Approximate values from a learned model for known or invented materials.

Calculations on the GaN–amorphous Zr0.7Sr0.3O1.7 interface with ML-r2SCAN with hybrid band edges (remark: a learned potential made the glass; this method failed a lab check) yield a barrier height for electrons going from the semiconductor to the insulator of 1.73 eV. Calculations on amorphous Sr0.6Si0.4O1.02N0.25 on GaN with ML-r2SCAN with hybrid band edges (remark: a learned potential made the glass; this method failed a lab check) yield a barrier height for electrons going from the semiconductor to the insulator of 1.79 eV. With ML-r²SCAN, we obtain for AsBePSe [I212121] (temperature: 300) a mean κ_lat at 300 K with no phonon–isotope scattering (r2SCAN phonon BTE) of 23.0 W/mK. With ML-r2SCAN+rVV10, we obtain for amorphous Sn58Zn27Fe15 oxide (remark: a learned potential made the glass) a material density of 6.26 g/cm3. With ML-r²SCAN, we obtain for Sc on β-Ga2O3(100) an interfacial energy per unit area (γ_int) of -6.83 J m-2. Calculations on Ca at infinite dilution in ω-Ti with ML-r²SCAN yield a ΔH_sol (elemental solute reference) of 2.19 eV. With ML-r2SCAN+rVV10, we obtain for a dilute Y solute in Bi [R-3m] a ΔH_sol (elemental solute reference) of -0.85 eV. Calculations on B4FeMnW [Imm2] with ML-r²SCAN yield an intraband plasma frequency of 3.31 eV.